# Approximate values from a learned model for materials that may not exist

| crystal | symmetry | system | functional | remark | result |
|---|---|---|---|---|---|
| amorphous Si-La-O-N (cation ratio Si:La = 86:14, N/(N+O) = 0.18) | - | - | an ML model of a learned potential | - | ρ 3.03 g/cm³ |
| amorphous In48Sn30Hf22 oxide | - | - | ML-r2SCAN+rVV10 | a learned potential made the glass | formation energy per atom -2.23 eV atom⁻¹ |
| Li2MgAlB3 | R-3m | neutral B vacancy, B-rich | ML-r2SCAN | - | E_form 2.44 eV |
| amorphous Al₀.₆₂Zn₀.₃₈Ox | - | - | ML-r2SCAN+rVV10 | a learned potential made the glass | ρ 3.88 g/cm³ |